Output of a DFT surrogate for known or invented materials (not first-principles results)

With ML-r²SCAN, we obtain for the (112) Ba₃InP₃ surface [#62] a surface energy of 0.6 J/m2. Calculations on the (103) surface of Pt4W3 [I4/mmm] with ML-r²SCAN yield a surface energy of 2.7 J/m2. With ML-r²SCAN+rVV10, we obtain for the (010) facet of calcium selenide (CaSe) [#19] a surface energy of 0.7 J/m2. With ML-r²SCAN+rVV10, we obtain for the (210) OPtSn surface [#131] a surface energy of 1.1 J/m2. Calculations on the (101) surface of CoCu2Al7 [I4/mmm] with ML-r²SCAN yield a surface energy of 1.5 J/m2. Calculations on the (10-10) surface of Fe5Ir2 [R-3m] with ML-r²SCAN yield a surface energy of 2.7 J/m2. Calculations on the (010) surface of TaBe [Cmcm] with ML-r²SCAN yield a surface energy of 2.8 J/m2. With ML-r²SCAN, we obtain for the (100) F₄HgZn surface [#110] a surface energy of 0.4 J/m2. Calculations on the (0001) surface of WZr7 [P-6m2] with ML-r²SCAN yield a surface energy of 1.8 J/m2. With ML-r²SCAN, we obtain for the (110) CoPo₄Zr₅ surface [#225] a surface energy of 0.5 J/m2. With ML-r²SCAN+rVV10, we obtain for the (311) Ba₂Ni surface [#12] a surface energy of 0.4 J/m2. With ML-r²SCAN, we obtain for the (111) Ge₃W₅ surface [#140] a surface energy of 1.6 J/m2. Calculations on the (001) BaBeCd₂Se₄ surface [#121] with ML-r²SCAN yield a surface energy of 0.5 J/m2. Calculations on the (20-21) Cr₂Ni₄Zr₃ surface [#164] with ML-r²SCAN yield a surface energy of 2.1 J/m2. With ML-r²SCAN+rVV10, we obtain for the (101) Ba₂CeCuO₄ surface [#123] a surface energy of 0.9 J/m2. With ML-r²SCAN, we obtain for the (010) AlAsGeO₇Y surface [#14] a surface energy of 0.9 J/m2.